Estimates, from a fitted model

For each compound: ML-estimated band gap energy [eV]; ML-estimated polycrystalline bulk modulus [GPa]; ML-estimated volume per atom [Å³]; ML-estimated room-temperature thermal conductivity [W/(cm K)]; ML-estimated static dielectric constant
Sb$_{5}$W$_{3}$IO$_{16}$ is 2.5 50 15.59 0.016 34.9
BaYGe$_{4}$As$_{7}$ is 0.9 52 24.1 0.014 20.0
Cs3La3Nb2AsSe17 is 1.5 22 30.5 0.0047 13.2
B$_{0.01}$Ga$_{0.99}$As is 1.4 76 22.5 0.23 12.9
AgAl$_{0.15}$Ga$_{0.85}$O$_{2}$ is 2.6 160 12.19 0.040 10.9
Cd$_{0.2}$In$_{2.328}$Al$_{0.072}$Ag$_{0.4}$Te$_{4}$ is 0.75 28 34.2 0.009 13.0
YDy$_{0.05}$Sm$_{0.95}$O$_{3}$ is 5.4 150 14.58 0.023 20.4
VZn$_{2}$O$_{0.3}$N$_{2.7}$ is 2.1 140 11.77 0.050 14.7
CaZrO$_{0.15}$Se$_{2.85}$ is 1.4 61 24.1 0.011 34.9
Cd2InSbSe5 (Cmc21) is 1.7 38 26.4 0.0053 30.2
YbAsO$_{3.85}$Se$_{0.15}$ is 3.8 120 13.21 0.038 10.7
Ca$_{2}$In$_{0.02}$O$_{6}$SbSc$_{0.98}$ is 3.8 160 12.18 0.043 18.3
BaAl$_{0.6}$Fe$_{0.4}$O$_{2.5}$ is 3.0 100 15.54 0.026 13.7
Ba$_{3}$Cd$_{3}$Ag$_{4}$Se$_{8}$ is 1.7 44 26.5 0.0053 14.5
Cd$_{0.6}$Zn$_{0.4}$As$_{2}$Ge is 0.8 69 23.9 0.043 14.8
K$_{4}$WO$_{5}$ is 3.8 42 17.67 0.015 8.9
Al$_{0.14}$Ga$_{0.86}$As is 1.6 75 22.6 0.12 12.6
Mg9AlN7 is 3.5 120 12.03 0.070 11.0
Ge$_{0.8}$C$_{0.2}$O$_{2}$ is 5.2 54 12.64 0.052 6.8
C3N is 2.8 40 11.20 0.36 4.23
Zr$_{0.66}$CaFe$_{0.34}$O$_{3}$ is 2.5 160 12.29 0.024 28.0
MnNi$_{2}$O$_{4}$ is 1.9 180 9.85 0.068 10.0
RbNi$_{2}$BCl$_{2}$O$_{3}$ is 3.6 33 18.03 0.029 5.2
GeHg$_{4}$Se$_{6}$ is 0.9 39 26.4 0.0058 20.6
Co$_{3}$(B$_{25}$C$_{4}$)$_{2}$ is 2.2 210 7.46 0.29 9.8
Rb$_{0.08}$Cs$_{0.92}$PbI$_{3}$ is 1.8 12 45.9 0.0025 17.5
BaS$_{0.1}$O$_{0.9}$ is 3.5 66 22.7 0.014 34.2
Rb2SiBr6 is 3.7 13 32.3 0.0050 6.6
MnBi$_{0.4}$Sb$_{1.6}$Te$_{4}$ is 0.16 32 30.4 0.011 87
ErZn3As3 is 0.63 65 21.0 0.026 20.5
AuI$_{4}$ is 0.9 14 37.8 0.0073 8.9
Hf0.2Ti0.8SnSe3 is 0.69 32 24.3 0.0078 52